Estimated by a model fitted to DFT

With surrogate HSE, we obtain for Ge-site Mo paired with Ge-site C (Mo_Ge–C_Ge) in tetragonal germania a complex binding energy (energy cost of separating the pair) for C_Ge⁰ + Mo_Ge⁰ → (C_Ge-Mo_Ge)⁰ of 0.66 eV. With surrogate HSE, we obtain for C on Zr's site next to Ti on Hf's site in HfZrO4 (Pc) (an ordered alloy) a complex binding energy (energy cost of separating the pair) for C_Zr⁰ + Ti_Hf⁻¹ → (C_Zr-Ti_Hf)⁻¹ of 0.42 eV. Calculations on Li at an interstitial site paired with Si-site Zr (Li_i–Zr_Si) in beta-silicon nitride with estimated HSE yield a complex binding energy (energy cost of separating the pair) for Fermi energy at the valence band edge of 0.25 eV. Calculations on Na at an interstitial site paired with Zn at a substitutional site (Na_i–Zn_Si) in diamond cubic silicon with estimated HSE yield a complex binding energy (energy cost of separating the pair) for neutral pair from neutral constituents of 1.58 eV.